Machine-learning estimates, not calculations

4H-SiC, interstitial W (W<sub>i</sub>) diffusion, charge state +2; ML-predicted r2SCAN meta-GGA; migration barrier 2.57 eV